Properties predicted by machine learning for materials that may not exist (not first-principles results).

With ML-r2SCAN+U+rVV10, we obtain for the (010) surface plane of SB₂O₆ [Pmn2₁] an ionization potential of 8.9 eV.

With ML-DFT-r2SCAN, we obtain for the (001) surface plane of CaTa₂O₆ [P2₁2₁2] an ionization potential of 7.2 eV.

With ML-r2SCAN+U+rVV10, we obtain for the (201) surface plane of SrMn₃O₆ [Cc] an ionization potential of 4.7 eV.

Calculations on the (101̄) surface plane of Sr₃GeO₄ [P2₁/m] with ML-DFT-r2SCAN yield an ionization potential of 3.5 eV.

With ML-DFT-r2SCAN, we obtain for the (123̄0) surface plane of RaCa₂Y₆O₁₂ [P6̄] an ionization potential of 4.8 eV.

With ML-r2SCAN+rVV10, we obtain for the (0001) surface plane of Cs₆CaBr₈ [R3̄] an ionization potential of 5.7 eV.

With ML-DFT-r2SCAN, we obtain for the (151) surface plane of Ge₂Pd₆PbSe₆S₁₂ [Fdd2] an ionization potential of 5.4 eV.

Calculations on the (11-1) surface of NaInSi2O6 [C2/c] with ML-DFT-r2SCAN yield an ionization potential of 6.6 eV.

With ML-r2SCAN+rVV10, we obtain for the (110) surface plane of Na₂WO₄ [Fd3̄m] an ionization potential of 6.4 eV.

With ML-DFT-r2SCAN, we obtain for the (100) surface of LaPr2AlN4 [Ima2] (remark: 4f levels left out) an ionization potential of 2.9 eV.

With ML-r2SCAN+rVV10, we obtain for the (11-20) surface of Nd3CuGeSe7 [P63] (remark: 4f levels left out) an ionization potential of 4.4 eV.

With ML-DFT-r2SCAN, we obtain for the (010) surface plane of CdAmTiSbO₇ [Imma] an ionization potential of 5.0 eV.

Calculations on the (0001) surface of ZnMoN2 [P63/mmc] with ML-r2SCAN+rVV10 yield an ionization potential of 4.4 eV.

With ML-DFT-r2SCAN, we obtain for the (100) surface plane of Ag₇VO₆ [Pna2₁] an ionization potential of 5.6 eV.

Calculations on the (100) surface plane of Nd₂As₂Ru₂Rh₂O₁₅ [P2₁/c] with ML-DFT-r2SCAN (remark: 4f levels left out) yield an ionization potential of 4.8 eV.

With ML-r2SCAN+rVV10, we obtain for the (110) surface plane of RbSr₃FeTe₅ [I4̄2d] an ionization potential of 4.3 eV.